Q: What does ML-DFT (r2SCAN) give for CuGeIr3LaZn2 (P4mm, No. 99)?
A: The unscreened Drude plasma frequency ħω_p is 4.1 eV.

Q: What does ML-DFT (r2SCAN) give for Hf2Ni3Pd3Sc4 (P1, No. 1)?
A: The unscreened Drude plasma frequency ħω_p is 2.9 eV.

Q: What does ML-DFT (r2SCAN) give for IrRhTa10 (C2/m, No. 12)?
A: The unscreened Drude plasma frequency ħω_p is 4.6 eV.

Task: estimate the ML-DFT (r2SCAN) result for GaRh5Zn2 (I4/mmm, No. 139).
Answer: unscreened Drude plasma frequency ħω_p 4.1 eV

Q: What does ML-DFT (r2SCAN) give for AlBSc2 (P63/mmc, No. 194)?
A: The unscreened Drude plasma frequency ħω_p is 3.6 eV.

Task: estimate the ML-DFT (r2SCAN) result for Au5SiSn (P4/mmm, No. 123).
Answer: unscreened Drude plasma frequency ħω_p 6.3 eV

Q: What does ML-DFT (r2SCAN) give for Zr2NiPd (Amm2)?
A: The unscreened Drude plasma frequency ħω_p is 3.6 eV.

Q: What does ML-DFT (r2SCAN) give for Au6Ga2Sn (C2/m, No. 12)?
A: The unscreened Drude plasma frequency ħω_p is 6.7 eV.

Task: estimate the ML-DFT (r2SCAN) result for GaS (Fm-3m).
Answer: unscreened Drude plasma frequency ħω_p 7.2 eV

Task: estimate the ML-r2SCAN+rVV10 result for Ir4Mn12Y (Im-3, No. 204).
Answer: unscreened Drude plasma frequency ħω_p 2.2 eV

Q: What does ML-DFT (r2SCAN) give for HfNb4Rh4 (I4/m, No. 87)?
A: The unscreened Drude plasma frequency ħω_p is 3.9 eV.

Q: What does ML-DFT (r2SCAN) give for CuErSi (P63/mmc, No. 194)?
A: The unscreened Drude plasma frequency ħω_p is 3.1 eV.

Q: What does ML-DFT (r2SCAN) give for CHg6Ta10 (P-31m, No. 162)?
A: The unscreened Drude plasma frequency ħω_p is 3.0 eV.

Q: What does ML-DFT (r2SCAN) give for In3La2Ru2 (P-1, No. 2)?
A: The unscreened Drude plasma frequency ħω_p is 2.7 eV.

Task: estimate the ML-DFT (r2SCAN) result for CaEr2PdSn2Sr (P1, No. 1).
Answer: unscreened Drude plasma frequency ħω_p 1.5 eV

Q: What does ML-DFT (r2SCAN) give for Cu3SiTa9Te7 (P21/m, No. 11)?
A: The unscreened Drude plasma frequency ħω_p is 1.7 eV.